Surrogate-model predictions

ML-estimated r2SCAN+rVV10 gives P63/mmc Ru(0001) on P-6m2 MoP(10-11) a work of separation of 4.57 J/m².